stannite Cu2MgSnSe4, copper on the magnesium site (CuMg)
functional: ML-r2SCAN+rVV10 with HSE06 band edges
remark: further charges may be stable
transition level above valence band (0/-1): 0.18 eV

Ta2Ge3Se8 in #55, germanium on the tantalum site (GeTa)
functional: ML-hybrid DFT (HSE06)
remark: further charges may be stable
transition level above valence band (0/-1): 0.50 eV

RbGaO2 in #166, rubidium-site vacancy (VRb)
functional: ML-r2SCAN with HSE06 band edges
remark: further charges may be stable
transition level above valence band (0/-1): 0.86 eV

SrMgP3O2N5 in P21/c, N on O's site
functional: ML-hybrid DFT (HSE06)
remark: further charges may be stable
transition level above valence band (0/-1): 1.05 eV

BaCuSi2P3 in #11, sulfur dopant on a phosphorus site (SP)
functional: ML-r2SCAN with HSE06 band edges
remark: further charges may be stable
transition level above valence band (0/-1): 1.19 eV

ZnGeO3 in #148, aluminum dopant on a germanium site (AlGe)
functional: ML-r2SCAN with HSE06 band edges
remark: further charges may be stable
transition level above valence band (0/-1): 1.11 eV

BaF2 in #225, gadolinium dopant on a barium site (GdBa)
functional: ML-r2SCAN with HSE06 band edges
remark: further charges may be stable; 4f levels left out
transition level above valence band (0/-1): 8.43 eV

PrInO3 perovskite, magnesium dopant on an indium site (MgIn)
functional: ML-hybrid DFT (HSE06)
remark: further charges may be stable; 4f levels left out
transition level above valence band (0/-1): 0.42 eV

Bi2Y4O9 in #55, bismuth on the yttrium site (BiY)
functional: ML-r2SCAN with HSE06 band edges
remark: further charges may be stable
transition level above valence band (0/-1): 3.25 eV

CdV2O6 in #12, silicon dopant on a vanadium site (Si(V))
functional: ML-r2SCAN with HSE06 band edges
remark: further charges may be stable
transition level above valence band (0/-1): 1.48 eV

Cu2GeS3 in #9, antimony dopant on a germanium site (SbGe)
functional: ML-DD-RSH-CAM
remark: further charges may be stable
transition level above valence band (0/-1): 1.12 eV

BaBi2O4 in #2, nickel dopant on a barium site (NiBa)
functional: ML-r2SCAN with HSE06 band edges
remark: further charges may be stable
transition level above valence band (0/-1): 2.79 eV

CuZn2AlSe4 in #35, aluminum-site vacancy (VAl)
functional: ML-r2SCAN with HSE06 band edges
remark: further charges may be stable
transition level above valence band (0/-1): 0.51 eV

zinc-blende AlSb, tin dopant on an antimony site (SnSb)
functional: ML-r2SCAN+rVV10 with HSE06 band edges
remark: further charges may be stable
transition level above valence band (0/-1): 0.25 eV

HgBe2Se3 in Cc, Ag on Hg's site
functional: ML-hybrid DFT (HSE06)
remark: further charges may be stable
transition level above valence band (0/-1): 0.27 eV

ThSiS4 in #14, native thorium interstitial (Th(i))
functional: ML-DD-RSH-CAM
remark: further charges may be stable
transition level above valence band (0/-1): 3.08 eV

CaTlIn7Te7S5 in #31, indium on the calcium site (InCa)
functional: ML-hybrid DFT (HSE06)
remark: further charges may be stable
transition level above valence band (0/-1): 1.12 eV

Hg2BeGeS4 in #82, mercury on the beryllium site (HgBe)
functional: ML-r2SCAN with HSE06 band edges
remark: further charges may be stable
transition level above valence band (0/-1): 1.61 eV

HgBa3S4 in #215, rhodium dopant on a mercury site (RhHg)
functional: ML-r2SCAN+rVV10 with HSE06 band edges
remark: further charges may be stable
transition level above valence band (0/-1): 2.01 eV

Ca2(Se2O5)(SeO3) in #2, nitrogen dopant on an oxygen site (NO)
functional: ML-hybrid DFT (HSE06)
remark: further charges may be stable
transition level above valence band (0/-1): 2.17 eV

InVO4 in #2, magnesium dopant on an indium site (Mg(In))
functional: ML-hybrid DFT (HSE06)
remark: further charges may be stable
transition level above valence band (0/-1): 0.74 eV

TiAs2O7 in #15, thulium dopant on a titanium site (TmTi)
functional: ML-r2SCAN with HSE06 band edges
remark: further charges may be stable; 4f levels left out
transition level above valence band (0/-1): 1.15 eV

Ba4Hf3O10 in #139, rubidium dopant on a barium site (RbBa)
functional: ML-DD-RSH-CAM
remark: further charges may be stable
transition level above valence band (0/-1): 1.64 eV

Mg3SeS2 in #71, phosphorus dopant on a selenium site (PSe)
functional: ML-hybrid DFT (HSE06)
remark: further charges may be stable
transition level above valence band (0/-1): 0.87 eV

SrSnO3 in #62, nitrogen dopant on an oxygen site (NO)
functional: ML-hybrid DFT (HSE06)
remark: further charges may be stable
transition level above valence band (0/-1): 2.39 eV

SrIn2Se4 in Fddd, N on Se's site
functional: ML-hybrid DFT (HSE06)
remark: further charges may be stable
transition level above valence band (0/-1): 0.85 eV

Ba4Nb2O9 in P63/m, N on O's site
functional: ML-DD-RSH-CAM
remark: further charges may be stable
transition level above valence band (0/-1): 3.10 eV

Si in #227, substitutional arsenic impurity (AsSi)
functional: ML-DFT (r2SCAN)
remark: further charges may be stable
transition level above valence band (0/-1): 1.39 eV

MoSe2 in #160, tantalum dopant on a molybdenum site (TaMo)
functional: ML-r2SCAN+rVV10 with HSE06 band edges
remark: further charges may be stable
transition level above valence band (0/-1): 0.06 eV

Si3N4 in #159, boron dopant on a silicon site (BSi)
functional: ML-r2SCAN with HSE06 band edges
remark: further charges may be stable
transition level above valence band (0/-1): 1.11 eV

RaPb2P2 in #166, lead-site vacancy (VPb)
functional: ML-hybrid DFT (HSE06)
remark: further charges may be stable
transition level above valence band (0/-1): 0.00 eV

ZrGa2As2Se8 in #146, nitrogen dopant on a selenium site (NSe)
functional: ML-hybrid DFT (HSE06)
remark: further charges may be stable
transition level above valence band (0/-1): 0.27 eV